## amorphous Hf5Sb3C92 (at.%, density 3.424 g/cm³)
ML-r2SCAN+rVV10 results
remark: a learned potential made the glass
formation energy: 0.57 eV/atom

## amorphous Cr9B91 (at.%)
ML-r2SCAN meta-GGA results
remark: a learned potential made the glass
formation energy: 0.05 eV/atom

## amorphous Ta2O5–Nb2O5–Y2O3–TiO2 (30 mol% Ta2O5, 27.3 mol% Nb2O5, 24.5 mol% Y2O3, 18.2 mol% TiO2)
ML-r2SCAN+rVV10 results
remark: a learned potential made the glass
formation energy: -3.24 eV/atom

## amorphous C39B34N10H17 at 2.270 g/cm³
ML-r2SCAN+rVV10 results
remark: a learned potential made the glass
formation energy: 0.06 eV/atom

## amorphous Si72Hf20B8 at 2.176 g/cm³
ML-r2SCAN+rVV10 results
remark: a learned potential made the glass
formation energy: 0.02 eV/atom

## Co57Ga17Hf13P13 glass (at.%)
ML-r2SCAN meta-GGA results
remark: a learned potential made the glass
formation energy: -0.26 eV/atom

## amorphous Mg52Si28S20 (at.%)
ML-r2SCAN+rVV10 results
remark: a learned potential made the glass
formation energy: -0.58 eV/atom

## amorphous La55Ta38Zr7 oxide
ML-r2SCAN+rVV10 results
remark: a learned potential made the glass
formation energy: -3.53 eV/atom

## amorphous Hf67B33 oxide
ML-r2SCAN+rVV10 results
remark: a learned potential made the glass
formation energy: -3.38 eV/atom

## amorphous La38Ta30Zn21Hf11 oxide
ML-r2SCAN+rVV10 results
remark: a learned potential made the glass
formation energy: -3.22 eV/atom

## amorphous Co64W18B9P9
ML-r2SCAN meta-GGA results
remark: a learned potential made the glass
formation energy: 0.06 eV/atom

## Ni59W13Cr6B22 glass (at.%)
ML-r2SCAN meta-GGA results
remark: a learned potential made the glass
formation energy: -0.01 eV/atom